Cr3 Fe3 Mg3 O18 V2 Zn2 in P4122 by ML-HSE06 -> electronic permittivity 4.45
a-Se-Sb-As-Te (19 at.% Sb, 18 at.% As and 14 at.% Te, balance Se) by ML-r2SCAN+rVV10 (remark: a learned potential made the glass) -> formation energy -0.06 eV/atom
MnZn3In2Pd14 in Cmmm by ML-r²SCAN -> plasma frequency 4.40 eV
As1 La1 O3 in P21/c by ML-r2SCAN, quasi-harmonic to first order -> mean linear thermal expansion at 300 K by r2SCAN 10.3 10⁻⁶/K
amorphous Zr-Mo-Si alloy (14 at.% Mo and 10 at.% Si, balance Zr, 1.864 g/cm3) by ML-r2SCAN+rVV10 (remark: a learned potential made the glass) -> Young's modulus 80 GPa
amorphous Si69Y20Sc11 oxide by ML-HSE06 (remark: a learned potential made the glass) -> predicted gap with tail states 5.83 eV
strontium nickel oxide (SrNi3O4) in I4/mmm, (100) face by ML-r²SCAN -> ionization potential 3.47 eV
hafnium tantalum boride (HfTa5B4) in P4/m, (210) face by ML-r²SCAN -> work function 4.33 eV
Ga1 Ir3 P1 Pt3 in Pm-3m, (111) face by ML-r²SCAN -> adsorption energy of H by r2SCAN -0.69 eV
La2CoIn3 intermetallic in Imma by ML-r²SCAN -> plasma frequency 1.97 eV
Pd(100)–1L-MoTe2 interface by ML-r2SCAN+rVV10 -> unrelaxed work of separation 1.71 J/m²
SrPdCu2 intermetallic in Pmmn by ML-r²SCAN -> predicted band gap 0.00 eV
MgAlVF9 in C2 by ML-r2SCAN+U -> mean electron effective mass 20.9 electron masses
chromium cobalt fluoride (CrCoF5) in C2/c by ML-r2SCAN+U -> hole mass 11.4 m_e
amorphous Al-B-Cr alloy (31 at.% B and 6 at.% Cr, balance Al) by ML-r²SCAN (remark: a learned potential made the glass; the modulus is about 15% above a fully relaxed glass's) -> Young's modulus 128 GPa
silver copper fluoride (Ag2CuF4) in P21/c by ML-r2SCAN and HSE06 -> static dielectric constant 7.9
Cu2(OH)3F in P21/m by ML-r2SCAN+rVV10 -> hole mass 4.7 m_e
amorphous Zn0.7La0.3O1.15 on 4H-SiC by ML-r2SCAN with hybrid band edges (remark: a learned potential made the glass; this method failed a lab check) -> electron barrier -1.12 eV
K2SbBr5 in Pnma, (101) surface by ML-r2SCAN+rVV10 -> surface energy 0.20 J/m²
PtSe2(0001)/Ta2GaC(0001) stack by ML-r2SCAN+rVV10 (remark: this method failed a lab check) -> work of separation 2.49 J/m²
Fm-3m Au(111) on R3m NiS(11-20) by ML-r2SCAN+rVV10 (remark: this method failed a lab check) -> work of separation 1.33 J/m²
Sb(0001)–1L-GeSe interface by ML-r2SCAN+rVV10 with HSE06 band edges (remark: this method failed a lab check) -> electron barrier 1.05 eV
Ti in P63/mmc, dilute Mn solute by ML-r²SCAN -> heat of solution from its element 0.12 eV
ThAu2Al2 intermetallic in P4/nmm, (102) face by ML-r²SCAN -> work function 3.97 eV